Properties predicted by machine learning for real and hypothetical materials (not calculations):

crystal	symmetry	functional	remark	result
SnCdCu2GeS3	Cm	ML-r²SCAN	without LO-TO splitting	maximum zone-center phonon frequency (no LO-TO splitting) 333 cm⁻¹
PdCo2Rb2S4	C2/m	ML-HSE06	-	predicted electronic band gap 1.79 eV